Estimated by a model fitted to DFT

We ran ML-predicted r2SCAN+rVV10 on ScRh3(100)/TiRu(100) and found that its work of separation is 5.7 J/m2.